Machine-learning estimates, not calculations

[ML-estimated r²SCAN] MgO (Fm-3m), vacancy-mediated Te diffusion on the O sublattice, rock-salt, +2 charge state: migration barrier = 3.24 eV
[surrogate HSE] ZnTe (F-43m), Mn_i migration, zinc-blende, +1 charge state: migration barrier = 0.47 eV
[ML-r²SCAN] ordered Hf0.5Zr0.5O2 (Pc), Si_i migration, ordered ferroelectric, +2 charge state: migration barrier = 1.65 eV
[ML-HSE] SiC (F-43m), N_i migration, 3C, +3 charge state: migration barrier = 2.63 eV